Surrogate-model predictions

Compound; Functional; Separation work [J/m²]
Pnma Ni3B(010) on P63/mmc AuSn(0001); ML-estimated r2SCAN+rVV10; 3.5
Pm-3m KZnF3(100) on P-3m1 SnSe2(0001); ML-estimated r2SCAN+rVV10; 0.3